Learned estimates of DFT results for possibly hypothetical materials:

[ML-HSE06+SOC] Si1−xSnx (x = 0.09375)/Si1−xGex (x = 0.25) interface, coherently strained to (001)-oriented Si0.75Ge0.25: predicted Eg(Si0.90625Sn0.09375) = 0.81 eV
[ML-r2SCAN shifted to the HSE06 gap] MoScSbO6 (space group #163): real refractive index (589 nm) = 2.33
[ML-r2SCAN] Hf2MgB (space group #5): L* (CIELAB colour) = 77.1
[ML-r2SCAN] NbIr3 (space group Pm-3m): dielectric loss factor ε″ at 633 nm wavelength = 38.8